# Neural-network predictions for materials that may not exist

1. Ac3SbO3 in C2/m, I at the O position: ML-r2SCAN with HSE06 band edges (remark: further charges may be stable) (0/+1) charge transition level above the VBM 0.63 eV
2. CaMg2Bi2 in P-3m1, Si on Bi's site: ML-DFT-HSE06 (remark: further charges may be stable) (0/+1) charge transition level above the VBM 0.01 eV
3. Si2CN4 in Aea2, Ir at the N position: ML-r2SCAN with HSE06 band edges (remark: further charges may be stable) (0/+1) charge transition level above the VBM 2.04 eV
4. calcium orthogermanate in I4/mmm, native O interstitial: ML-DD-RSH-CAM (remark: further charges may be stable) (0/+1) charge transition level above the VBM 1.74 eV
5. LuTaO4 in P2/c, Zr on Lu's site: ML-DD-RSH-CAM (remark: further charges may be stable) (0/+1) charge transition level above the VBM 5.81 eV
6. AlGaN2 in P-4m2, Si at the Ga position: ML-DFT-HSE06 (remark: further charges may be stable) (0/+1) charge transition level above the VBM 4.16 eV
7. magnesium hexafluorostannate in P-31c, F vacancy: ML-DFT-HSE06 (remark: further charges may be stable) (0/+1) charge transition level above the VBM 5.37 eV
8. HNa4NbO5 in P-1, Na vacancy: ML-DFT-HSE06 (remark: further charges may be stable) (0/+1) charge transition level above the VBM 0.63 eV
9. InCuSeS in Cc, Br at the Se position: ML-r2SCAN with HSE06 band edges (remark: further charges may be stable) (0/+1) charge transition level above the VBM 0.97 eV
10. MnPo in P6_3/mmc, Mn vacancy: ML-DFT-HSE06 (remark: further charges may be stable) (0/+1) charge transition level above the VBM 0.01 eV
11. Bi2O6S in C2/c, Cl at the O position: ML-r2SCAN with HSE06 band edges (remark: further charges may be stable) (0/+1) charge transition level above the VBM 3.45 eV
12. Nb2SrO4 in Pbcm, F at the O position: ML-DFT-HSE06 (remark: further charges may be stable) (0/+1) charge transition level above the VBM 0.75 eV
13. C16H14S2 in P-1, interstitial H: ML-DFT-HSE06 (remark: further charges may be stable) (0/+1) charge transition level above the VBM 1.28 eV
14. WSnLi6S8 in F-43m, Mg at the Li position: ML-r2SCAN with HSE06 band edges (remark: further charges may be stable) (0/+1) charge transition level above the VBM 2.19 eV
15. Cs2FeH4 in I4/mmm, interstitial Fe: ML-r2SCAN with HSE06 band edges (remark: further charges may be stable) (0/+1) charge transition level above the VBM 1.77 eV
16. Cu2Ga7Al7Te4As12 in C2/m, Te vacancy: ML-DFT-HSE06 (remark: further charges may be stable) (0/+1) charge transition level above the VBM 0.26 eV
17. Sr2BaO3 in P-3m1, Gd at the Sr position: ML-r2SCAN with HSE06 band edges (remark: further charges may be stable; 4f levels left out) (0/+1) charge transition level above the VBM 4.13 eV
18. Sr3IO7 in Cm, Se at the I position: ML-r2SCAN with HSE06 band edges (remark: further charges may be stable) (0/+1) charge transition level above the VBM 0.92 eV
19. TlCa2Mo2ReO12 in P2/c, interstitial O: ML-DFT-HSE06 (remark: further charges may be stable) (0/+1) charge transition level above the VBM 1.08 eV
20. chalcopyrite CdSiSb2, Tl at the Cd position: ML-DFT-HSE06 (remark: further charges may be stable) (0/+1) charge transition level above the VBM 0.83 eV
21. TaNaS3 in Pnma, native Na interstitial: ML-r2SCAN with HSE06 band edges (remark: further charges may be stable) (0/+1) charge transition level above the VBM 1.48 eV
22. Pb2Cs2Se3 in I2_13, H at the Se position: ML-DD-RSH-CAM (remark: further charges may be stable) (0/+1) charge transition level above the VBM 1.32 eV
23. Ba4As2Se in I-42d, N at the Ba position: ML-r2SCAN+rVV10 with HSE06 band edges (remark: further charges may be stable) (0/+1) charge transition level above the VBM 0.52 eV
24. LaSbO4 in P21/c, W on Sb's site: ML-r2SCAN with HSE06 band edges (remark: further charges may be stable) (0/+1) charge transition level above the VBM 3.82 eV